Compound  Symmetry  Case  Functional  Remark  Result
Fd-3m YNi2(100) on P63mc GaN(10-10)  -  -  ML-r2SCAN+rVV10  this method failed a lab check  interfacial work of separation 2.97 J/m²
P63mc AlN(10-10) on Pnma ScAlO3(100), fit 2  -  -  ML-r2SCAN+rVV10 with HSE06 band edges  -  VBO (AlN − ScAlO3) 1.70 eV
C12H12CuV10O6  P-1  -  ML-HSE06  -  predicted VBM–CBM gap 0.25 eV
MgHgGeSiAsP3(100) surface  P1  from the bulk band edges  ML-HSE06  -  ionisation energy 5.76 eV
Al4Se3S  P21/m  -  ML-r2SCAN+rVV10  -  shear modulus 17.8 GPa
Mg2CuGa4(110) surface  P4/mmm  -  ML-r2SCAN+rVV10  -  vacuum work function 4.00 eV
La2Nb2O7F2  C2/m  at 300 K  ML-r2SCAN  -  k_L (no isotope scattering) 4.1 W/mK
Ho2Rh2Sn  P4/mbm  -  ML-r2SCAN  -  intraband plasma frequency 3.92 eV